Learned estimates of DFT results for possibly hypothetical materials.

| formula | symmetry | case | theory | remark | result |
|---|---|---|---|---|---|
| cubic strontium hafnium titanium selenide Sr$_{2}$HfTiSe$_{6}$ | Fm$\bar{3}$m, no. 225 | - | ML-r2SCAN | - | mean linear thermal expansion at 300 K 15.7 ppm/K |
| (210)-oriented orthorhombic ruthenium germanide Ru$_{2}$Ge surface | Pnma, no. 62 | - | ML-r2SCAN | - | work function 4.78 eV |
| cubic Tm-Pu compound TmPu | Pm$\bar{3}$m, no. 221 | - | ML-r2SCAN | - | plasma frequency 2.53 eV |
| a-Si$_{19.7}$Y$_{14.4}$Sc$_{3.8}$O$_{52.8}$N$_{9.3}$ | - | - | an ML model of a learned potential | - | density 3.75 g/cm³ |
| Si12AsBr3N2F16 | C2/c | - | ML-r2SCAN+rVV10 | - | estimated band gap 2.44 eV |
| (10$\bar{1}$4)-oriented rhombohedral LaClF$_{2}$ surface | R$\bar{3}$m, no. 166 | - | ML-r2SCAN | - | ionization potential 7.77 eV |
| PbSe (100) with a Ca (110) overlayer | - | - | ML-r2SCAN+rVV10 with HSE06 band edges | this method failed a lab check | electron barrier -0.30 eV |
| IrSiS | P-3m1 | - | ML-r2SCAN+rVV10 | - | energy of formation -0.57 eV per atom |
| Ag8Ta(BC4O4)7(CO)4 | R3 | - | ML-HSE06 | - | estimated band gap 2.78 eV |
| Pb (110) contact to 1L SnS$_{2}$ | - | - | ML-r2SCAN+rVV10 with HSE06 band edges | this method failed a lab check | electron barrier 0.16 eV |
| Li2BeCl4 | Pnma | Sc on Be's site, in the growth that favours it most | ML-r2SCAN with HSE06 band edges | further charges may be stable | formation energy with Fermi level in mid gap 0.85 eV |
| a-La$_{28.6}$Si$_{9.5}$O$_{61.9}$ | - | - | ML-HSE06 | a learned potential made the glass | estimated gap with tail states 5.20 eV |